{"compound": "MgB5Te8AuSe", "space_group": "P-42m", "method": "ML-r²SCAN+rVV10", "gap slope with pressure [meV/GPa]": -16}
{"compound": "WBi2", "space_group": "P21/c", "method": "ML-r²SCAN", "elastic constant (C11) [GPa]": 98}
{"compound": "AlAu2", "space_group": "Fd-3m", "method": "ML-r²SCAN", "longitudinal sound speed [km/s]": 3.67}
{"compound": "HgAu2O4", "space_group": "I41/amd", "method": "ML-r²SCAN", "elastic constant (C33) [GPa]": 67}